## Ba2Mg7Al15AgB12 [Pbam]
ML-DFT (PBEsol) results
electrical resistivity at 300 K: 30.0 micro-ohm cm